Formula & Method & Remark & Electron barrier from the first layer into the second [eV] \\
\hline
interface of KTaO3 with BaSnxGe1−xO3 (x = 0.5), pseudomorphic on PbHf0.25Sn0.75O3(001) & an ML model of a dielectric-dependent hybrid+SOC & this method failed a lab check & -1.89 \\
interface of β-AlInxGa1−xO3 (x = 0.25) with β-Al1.5In0.25Ga0.25O3, pseudomorphic on β-Al1.25In0.75O3(010) & an ML model of a dielectric-dependent hybrid+SOC & this method failed a lab check & 0.34 \\
YAl0.5Sc0.5O3/K0.5Ag0.5Ta0.25Nb0.75O3 on SrTiO3(001) & an ML model of a dielectric-dependent hybrid+SOC & this method failed a lab check & -3.57 \\
β-Ga2O3/β-Al0.25In0.5Ga1.25O3 on β-Ga2O3(001) & an ML model of a dielectric-dependent hybrid+SOC & this method failed a lab check & -0.20 \\
interface of β-(AlxGa1−x)2O3 (x = 0.375) with β-Al1.25In0.25Ga0.5O3, pseudomorphic on β-AlGaO3(001) & an ML model of a dielectric-dependent hybrid+SOC & this method failed a lab check & -0.05 \\
KTa0.25Sb0.75O3/KTa0.5Sb0.5O3 on AgTa0.75Nb0.25O3(001) & an ML model of a dielectric-dependent hybrid+SOC & this method failed a lab check & 1.96 \\
β-Al0.25In0.5Ga1.25O3/β-YGaO3 on β-AlIn0.25Ga0.75O3(001) & an ML model of a dielectric-dependent hybrid+SOC & this method failed a lab check & 1.34 \\
interface of β-(InxGa1−x)2O3 (x = 0.25) with β-AlGaO3, pseudomorphic on β-Ga2O3(001) & an ML model of a dielectric-dependent hybrid+SOC & this method failed a lab check & 1.24 \\